Estimates from a network trained on simulations for real and hypothetical materials

Ti<sub>3</sub>MgN (Pm-3m), V<sub>Mg</sub><sup>0</sup> defect, Mg-rich limit
functional: ML-r2SCAN
formation energy E<sub>f</sub>: 2.55 eV

Cd<sub>8</sub>Te<sub>2</sub>W<sub>3</sub>S<sub>12</sub> (I4mm), V<sub>S</sub><sup>0</sup> defect, S-rich limit
functional: ML-r²SCAN+rVV10
formation energy E<sub>f</sub>: 2.84 eV

LiPSe<sub>2</sub> (Cc), V<sub>Li</sub><sup>0</sup> defect, Li-rich limit
functional: ML-r²SCAN+rVV10
formation energy E<sub>f</sub>: 2.96 eV

Bi<sub>2</sub>CoSnO<sub>6</sub> (P2<sub>1</sub>), V<sub>O</sub><sup>0</sup> defect, O-rich limit
functional: ML-r²SCAN+U
formation energy E<sub>f</sub>: 3.73 eV

LaRh<sub>2</sub>Zn<sub>4</sub> (P4<sub>2</sub>/mnm), V<sub>Zn</sub><sup>0</sup> defect, Zn-rich limit
functional: ML-r2SCAN
formation energy E<sub>f</sub>: 1.38 eV

In<sub>2</sub>Ag<sub>7</sub>Se<sub>2</sub>S<sub>5</sub> (Fm-3m), V<sub>In</sub><sup>0</sup> defect, In-rich limit
functional: ML-r2SCAN
formation energy E<sub>f</sub>: 3.05 eV

Zr<sub>5</sub>TaC<sub>6</sub> (P-3m1), V<sub>Ta</sub><sup>0</sup> defect, Ta-rich limit
functional: ML-r2SCAN
formation energy E<sub>f</sub>: 7.26 eV

V<sub>4</sub>GaC<sub>3</sub> (P6<sub>3</sub>/mmc), Va<sub>C</sub><sup>0</sup> defect, C-rich limit
functional: ML-r2SCAN
formation energy E<sub>f</sub>: 0.64 eV

SrTiO3 (I4/m), neutral Ti vacancy, Ti-rich
functional: ML-r2SCAN
formation energy E<sub>f</sub>: 13.77 eV

Th<sub>5</sub>Ti<sub>7</sub>O<sub>24</sub> (Pc), V<sub>O</sub><sup>0</sup> defect, O-rich limit
functional: ML-r2SCAN
formation energy E<sub>f</sub>: 5.38 eV

CuHg<sub>2</sub>WO<sub>6</sub> (P2<sub>1</sub>/c), V<sub>W</sub><sup>0</sup> defect, W-rich limit
functional: ML-r2SCAN
formation energy E<sub>f</sub>: 13.13 eV

NiPd<sub>3</sub>Sb<sub>4</sub> (P2<sub>1</sub>/m), V<sub>Pd</sub><sup>0</sup> defect, Pd-rich limit
functional: ML-r2SCAN
formation energy E<sub>f</sub>: 1.17 eV

Ag<sub>2</sub>MgGeSe<sub>4</sub> (I-4), V<sub>Ag</sub><sup>0</sup> defect, Ag-rich limit
functional: ML-r2SCAN
formation energy E<sub>f</sub>: 0.75 eV

In<sub>3</sub>AsSe<sub>3</sub> (Pmm2), V<sub>Se</sub><sup>0</sup> defect, Se-rich limit
functional: ML-r2SCAN
formation energy E<sub>f</sub>: 1.40 eV

Li4Y2ZrTl2Te4S4 (P42/mcm), neutral Li vacancy, Li-rich
functional: ML-r²SCAN+rVV10
formation energy E<sub>f</sub>: 2.18 eV

Ti<sub>5</sub>Cu (R32), V<sub>Ti</sub><sup>0</sup> defect, Ti-rich limit
functional: ML-r2SCAN
formation energy E<sub>f</sub>: 1.88 eV

TiRhPd<sub>2</sub> (Cmcm), V<sub>Rh</sub><sup>0</sup> defect, Rh-rich limit
functional: ML-r2SCAN
formation energy E<sub>f</sub>: 1.82 eV

CaMgPd (P-62m), V<sub>Ca</sub><sup>0</sup> defect, Ca-rich limit
functional: ML-r2SCAN
formation energy E<sub>f</sub>: 2.16 eV

Cu<sub>5</sub>As (P-62m), V<sub>Cu</sub><sup>0</sup> defect, Cu-rich limit
functional: ML-r2SCAN
formation energy E<sub>f</sub>: 0.04 eV

Ti<sub>2</sub>SiB<sub>2</sub> (P6<sub>3</sub>/mmc), V<sub>B</sub><sup>0</sup> defect, B-rich limit
functional: ML-r2SCAN
formation energy E<sub>f</sub>: 2.67 eV

GaAl<sub>3</sub>Te<sub>6</sub> (P-1), V<sub>Te</sub><sup>0</sup> defect, Te-rich limit
functional: ML-r²SCAN+D4
formation energy E<sub>f</sub>: 1.85 eV

Al<sub>8</sub>Zn<sub>2</sub>As<sub>8</sub>W<sub>3</sub>Se<sub>2</sub>S<sub>11</sub> (Pmma), V<sub>Se</sub><sup>0</sup> defect, Se-rich limit
functional: ML-r2SCAN
formation energy E<sub>f</sub>: 3.18 eV

strontium gallate (P2<sub>1</sub>), V<sub>O</sub><sup>0</sup> defect, O-rich limit
functional: ML-r2SCAN
formation energy E<sub>f</sub>: 4.20 eV

BaPdO3 (P63cm), neutral O vacancy, O-rich
functional: ML-r2SCAN
formation energy E<sub>f</sub>: 1.86 eV

MgFe<sub>8</sub>Al<sub>7</sub> (Pm-3m), V<sub>Mg</sub><sup>0</sup> defect, Mg-rich limit
functional: ML-r2SCAN
formation energy E<sub>f</sub>: 0.95 eV

Ti<sub>3</sub>TaN<sub>4</sub> (Cmmm), V<sub>Ta</sub><sup>0</sup> defect, Ta-rich limit
functional: ML-r2SCAN
formation energy E<sub>f</sub>: 0.75 eV

Y<sub>4</sub>GaSnO (Cmcm), V<sub>Ga</sub><sup>0</sup> defect, Ga-rich limit
functional: ML-r2SCAN
formation energy E<sub>f</sub>: 2.83 eV

KTlBr<sub>4</sub> (P2<sub>1</sub>/c), V<sub>Tl</sub><sup>0</sup> defect, Tl-rich limit
functional: ML-r²SCAN+rVV10
formation energy E<sub>f</sub>: 3.35 eV

YFe<sub>3</sub>Be (Pm-3m), V<sub>Y</sub><sup>0</sup> defect, Y-rich limit
functional: ML-r2SCAN
formation energy E<sub>f</sub>: 3.04 eV

Ba<sub>2</sub>LuO<sub>5</sub> (P-1), V<sub>O</sub><sup>0</sup> defect, O-rich limit
functional: ML-r2SCAN
formation energy E<sub>f</sub>: 0.15 eV

Ag<sub>2</sub>CuTaS<sub>4</sub> (I-42m), V<sub>Cu</sub><sup>0</sup> defect, Cu-rich limit
functional: ML-r2SCAN
formation energy E<sub>f</sub>: 0.93 eV

LaY<sub>2</sub>Rh<sub>9</sub> (R-3m), V<sub>Rh</sub><sup>0</sup> defect, Rh-rich limit
functional: ML-r2SCAN
formation energy E<sub>f</sub>: 1.05 eV